RaSnGa2O6 (R-3c) was studied in ML-r2SCAN, where its high-frequency dielectric constant equals 3.47. Within ML-r2SCAN, InAuS2 (P2/c) is found to have a high-frequency dielectric constant ε∞ (r2SCAN) of 7.47. Within ML-HSE06, Be3Si6B33As5 (P1) is found to have a high-frequency dielectric constant of 8.5. Within ML-HSE06, CuCaO6 (P-1) is found to have a high-frequency dielectric constant of 4.10. Within ML-r2SCAN, BeNi2MnO4 (P-1) is found to have a high-frequency dielectric constant ε∞ (r2SCAN) of 5.17. Within ML-HSE06, Al8YLa7O24 (Pm-3m) is found to have a high-frequency dielectric constant of 4.14. Ti2Mg6O9 (C2/m) was studied in ML-HSE06, where its high-frequency dielectric constant equals 3.50. MgY2O4 (Fd-3m) was studied in ML-r2SCANh, where its high-frequency dielectric constant equals 3.35. Within ML-r2SCAN, Dy2Cs2SeS3 (R-3m) is found to have a high-frequency dielectric constant ε∞ (r2SCAN) of 4.83. Be4PoTe3 (Pmn21) was studied in ML-r2SCAN and r2SCAN+rVV10, where its high-frequency dielectric constant equals 7.43. Within ML-r2SCAN, GaAgTeS (P1) is found to have a high-frequency dielectric constant ε∞ (r2SCAN) of 8.1. FeSb2O4 (P42/mbc) was studied in ML-r2SCAN+U and HSE06, where its high-frequency dielectric constant equals 4.44.